Li4Y6Al3Ir3 in Cm
functional: ML-r²SCAN
width of hyperbolic range: 0.00 eV

Ba3MgRhO6 in R-3c
functional: ML-r²SCAN shifted to the HSE06 gap
onset of direct absorption at 1 per μm: 1.6 eV

Rb6HSb in P-6m2
functional: ML-r²SCAN+rVV10
electron mass (along c): 0.3 m_e

SrAc2O4 in I-42d
functional: ML-GW (G0W0@r²SCAN)
predicted band gap with spin-orbit coupling: 5.2 eV

LiB20N20 in P4/nmm
functional: ML-r²SCAN
elastic constant (C66): 172 GPa

TiV2C6 in I4/mmm
functional: ML-r²SCAN+U
magnetisation: 0.00 T

BaSrAg2As2 in P-3m1, T = 300 K
functional: ML-r²SCAN+rVV10
median free path (heat carriers): 21 nm

Ti3RuC in P4/mmm
functional: ML-r²SCAN
resistivity times mean free path: 14 ×10⁻¹⁶ Ω m²

La2GaN3 in C2/c
functional: ML-r²SCAN+rVV10
predicted band gap with spin-orbit coupling: 2.0 eV

Yb2Al3Si in Pmm2
functional: ML-r²SCAN
lowest plasmon: 14 eV

MgZr4Co5 in P4/mmm
functional: ML-r²SCAN
lowest plasma frequency: 2.1 eV

RbPbSbCl6 in P312
functional: ML-r²SCAN+rVV10
predicted least direct gap: 3.7 eV